Estimates, from a fitted model

For each compound: ML-estimated band gap energy [eV]; ML-estimated volume modulus [GPa]; ML-estimated total thermal conductivity [W/(m K)]
PrH3: 2.20 75 4.6
PbAlCsS3: 2.52 19.5 0.53
BaRb2P2Se6: 2.89 17.9 0.63
GdLaO3 (space group #62): 5.63 134 2.1
Bi2LuS4I: 1.31 42.4 0.60
Cu2Sn0.74Si0.26S3: 1.31 74 1.8
Ba0.7Cd0.3Fe1.79Se3: 0.50 33.8 1.3
Sr3Sb2S8 (space group #167): 2.14 35.3 1.1
Sr0.85Ba0.15H2 (space group #62): 3.71 37.5 2.7
MoSeO: 1.44 68 21
CaSiAs2: 1.53 55 5.0
CuIn3P2Se2 (space group #115): 0.95 61 4.9
SnCdSb2: 0.09 47.9 3.4
V2Ba4Se6O21: 2.89 42.0 1.3
Ga0.85Sb1.15Te0.3: 0.45 49.0 4.0
MgBaSiS4: 4.20 37.9 1.2